Rough figures, taken from calculations and perturbed at random

crystal  space group  system  method  remark  result
HfZrO4  Pc  Al on Hf's site next to F on O's site, an ordered alloy  approximate HSE06  -  +1/0 thermodynamic level (from VBM) 0.72 eV
monoclinic HfO2  P21/c  N on the O sublattice immediately neighbouring one Cu atom in an interstitial position  approximate HSE06  -  binding energy (positive if they attract) (Fermi level at mid-gap) 1.04 eV
c-BN  -  S_N substitution paired with Si on the B site  approximate HSE06  -  binding energy with the Fermi level at mid-gap -2.25 eV
β-Si3N4  -  Mg on Si's site next to a vacancy of N  approximate HSE06  -  binding energy (positive if they attract) (Mg_Si(-2) + v_N(-1) → Mg_Si–v_N(-3)) -0.44 eV
hexagonal GeO2  -  H atom at an interstitial site beside a Hf_Ge substitution  approximate HSE06  -  association energy for Hf_Ge(0) + H_i(+1) → Hf_Ge–H_i(+1) 0.17 eV
β-Ga2O3  -  complex of Zn occupying one Ga site and Mg substituting for Ga at nearest-neighbour separation  approximate HSE06  -  0/-1 level relative to the VBM 0.61 eV
4H-SiC  -  substitutional P on the C site as a nearest neighbour of the Mg-on-Si substitution  approximate HSE06  -  energy gain upon Mg_Si(-1) + P_C(+1) → Mg_Si–P_C(0) 0.47 eV
alpha-Al2O3  R-3c  nearest-neighbour configuration of Hf at a site normally held by Al and a vacant O site  approximate HSE06  -  energy of the +2/+1 transition above the valence band top 2.69 eV
bulk 2H-WSe2  -  Cl_Se-H_i complex  approximate HSE06  -  energy lowering upon pairing, Cl_Se(0) + H_i(0) + e⁻ → Cl_Se–H_i(-1) 0.63 eV
monoclinic ZrO2  -  nearest-neighbor pair of an extra, interstitial fluorine atom and a Hf_Zr substitution  approximate HSE06  Hf_Zr–F_i(+1) can rearrange into a lower defect; Hf_Zr–F_i can rearrange into a lower defect; F_i(+1) can rearrange into a lower defect; F_i can rearrange into a lower defect  binding energy (attraction positive) for Hf_Zr(0) + F_i(+1) → Hf_Zr–F_i(+1) 0.02 eV
ZnTe  -  +1 state of H_int, zinc-blende  approximate HSE06  -  rate-limiting migration barrier (in all three dimensions) 0.62 eV
crystalline InGaZnO4, with Ga and Zn ordered in rows  -  Be atom at an interstitial site with charge +2  approximate r2SCAN  -  migration barrier (along [0 1 0]) 0.77 eV